Machine-learning estimates, not calculations

Compound  Space group  System  Method  Remark  Result
CuAu-I ordered GaInAs₂  -  Nb–Cr defect pair (Nb_In–Crᵢ), an ordered alloy  surrogate HSE  shallow levels aren't counted  trap level E_t − E_v (2+/1+) 0.11 eV
4H-carborundum  -  S–Ti defect pair (S_Si–Ti_C)  surrogate HSE  shallow levels aren't counted  trap level E_t − E_v (1+/0) 2.29 eV
zinc monoselenide  -  interstitial Sn diffusion, neutral  surrogate r²SCAN  -  migration barrier 0.71 eV
aluminium nitride  -  Li–Ni defect pair (Li_Al–Ni_Al)  ML-HSE  -  pairing energy (energy cost of separating the pair) for Li_Al¹⁻ + Ni_Al¹⁻ ⇌ (Li_Al–Ni_Al)²⁻ 0.06 eV
indium gallium zinc oxide  P2/m  Be–P defect pair (Be_Ga–P_In), an ordered alloy  ML-predicted HSE  -  pairing energy (energy cost of separating the pair) for Fermi level at the conduction band minimum 0.41 eV
cuprite dicopper oxide  -  Si–Mn defect pair (Si_O–Mnᵢ)  estimated HSE  shallow levels aren't counted  trap level E_t − E_v (2+/1+) 0.94 eV
cubic Sc2O3  Ia-3  Zr on Sc's site next to interstitial Cu  surrogate HSE  -  pairing energy (energy cost of separating the pair) for Fermi level at the conduction band minimum 0.39 eV
gallium mononitride  -  La–Mo defect pair (La_Ga–Mo_Ga)  ML-HSE  shallow levels aren't counted  trap level E_t − E_v (3+/2+) 0.85 eV
hafnium zirconate  Pc  In–Y defect pair (In_Zr–Y_Hf), an ordered alloy  estimated HSE  -  pairing energy (energy cost of separating the pair) for neutral defects 0.77 eV
indium monophosphide  -  Be–Zr defect pair (Be_In–Zr_In)  ML-HSE  -  pairing energy (energy cost of separating the pair) for neutral defects 1.63 eV
θ-Al2O3  C2/m  Hf on Al's site next to interstitial Co  surrogate HSE  -  pairing energy (energy cost of separating the pair) for Hf_Al¹⁺ + Coᵢ¹⁺ ⇌ (Hf_Al–Coᵢ)²⁺ -0.46 eV
α-quartz germanium oxide  P3₁21  Be–F defect pair (Beᵢ–Fᵢ)  estimated HSE  -  pairing energy (energy cost of separating the pair) for Beᵢ²⁺ + Fᵢ¹⁻ ⇌ (Beᵢ–Fᵢ)¹⁺ 2.31 eV
orthorhombic yttrium(III) fluoride  Pnma  interstitial Sb diffusion, -1 charge state  surrogate HSE  -  migration barrier 0.63 eV
baddeleyite-type hafnium dioxide  -  La–P defect pair (La_Hf–P_Hf)  ML-estimated HSE  shallow levels aren't counted  trap level E_t − E_v (1+/0) 0.83 eV
hafnon (hafnium(IV) silicate)  -  N substituting for O next to a vanadium interstitial  ML-HSE  shallow levels aren't counted  trap level E_t − E_v (1-/2-) 6.38 eV
beta-trisilicon tetranitride  -  C–Be defect pair (C_N–Beᵢ)  estimated HSE  -  pairing energy (energy cost of separating the pair) for C_N¹⁻ + Beᵢ²⁺ ⇌ (C_N–Beᵢ)¹⁺ 2.53 eV